Source of all values: a machine-learned model estimating the named method's output, not calculations or measurements. Some random noise has been added.

ML-predicted HSE | As on Ge's site next to Ru on Ge's site in zinc-blende SiGe (F-43m, an ordered alloy) | binding energy (positive if they attract) (between neutral defects) | 1.1 eV
This section concerns O on Si's site next to interstitial Sc in zinc-blende SiGe (F-43m, an ordered alloy), whose binding energy E_b (neutral defects, positive means attraction) in ML-predicted HSE is about 2.34 eV.
Going by ML-predicted HSE, the Eb for neutral pair from neutral constituents (positive means attraction) for the Au–H complex (AuGe–HGe) in Ge (germanium) should be 1.53 eV.
We report the ML-predicted HSE association energy for neutral defects (positive if bound) for a Bi_Si-Ni_Si pair in Si (elemental silicon) as about 1.4 eV.
Next is the (Sr_Si + Fᵢ) complex in zinc-blende Si₀.₅Ge₀.₅ (chemically ordered alloy), where ML-predicted HSE puts the pairing energy (neutral pair from neutral constituents, positive if bound) at 1.6 eV.
For Nb on Ge's site next to Sb on Ge's site in zinc-blende SiGe (F-43m, an ordered alloy), the binding energy (positive if they attract) (between neutral defects) at the ML-predicted HSE level of theory is 1.0 eV.
Applied to a W–B defect pair (W_{i}–B_{i}) in zinc-blende GeSi (ordered mixed crystal), ML-predicted HSE gives the pair binding energy (neutral pair from neutral constituents, > 0 is attractive) as 0.85 eV.
Within the ML-predicted HSE approximation, the pairing energy (neutral pair from neutral constituents, positive if bound) for the Pd-Sc pair (Pd_Si–Sc_Ge) in zinc blende SiGe (ordered alloy) takes the value 2.37 eV.
The stepwise interstitial binding energy for an extra molybdenum atom between lattice sites attached to a monovacancy with two In substituted in its first shell in α-Ge (remark: all defects neutral), according to ML-predicted HSE, is 2.2 eV.
Note that the ML-predicted HSE E_bind (neutral pair from neutral constituents, energy released on pairing) for the As–Cu complex (As(Ge)–Cu(Ge)) in zinc blende SiGe (an ordered alloy) is 1.2 eV.
[ML-predicted HSE] The interstitial trapping energy for a monovacancy with two Si substituted in its first shell in α-germanium with titanium at an interstitial site attached (remark: all defects neutral) is 3.76 eV.
If ML-predicted HSE is used for a vacancy decorated with three Be on adjacent substitutional sites in diamond-cubic Ge (Fd-3m) after capturing one chlorine atom in an interstitial position (remark: all defects neutral), the resulting incremental interstitial binding energy is 5.0 eV.
Going by ML-predicted HSE, the interstitial detachment energy (cost of moving the added interstitial far from the cluster, all species neutral) for an extra carbon atom between lattice sites trapped by a single N4V defect in diamond-cubic Ge (Fd-3m) should be 2.8 eV.
Density functional theory with ML-predicted HSE puts the E$_{bind}$ (neutral defects, > 0 is attractive) for the $\mathrm{Se_{Si}}$-$\mathrm{N_{i}}$ complex in zinc-blende Si$_{0.5}$Ge$_{0.5}$ (F$\bar{4}$3m, long-range-ordered alloy) at 0.9 eV.
ML-predicted HSE predicts the Eb (positive = bound) for neutral defects for a Mo–Pd defect pair (Mo_{i}–Pd_{Ge}) in diamond-cubic germanium (Fd-3m) to be 1.9 eV.
The interstitial binding energy (relative to the existing neutral cluster and a distant neutral interstitial, positive if bound) that ML-predicted HSE assigns to interstitial fluorine trapped by a cluster of two Sn substituted next to a vacancy in silicon is about 2.6 eV.
